Estimated by a model fitted to DFT

When interstitial Li complexed with interstitial Na in diamond cubic Si (Fd-3m, #227) is calculated with ML-HSE06 (remark: shallow levels aren't counted), the (2+/0) level's depth below the conduction band minimum is 0.16 eV.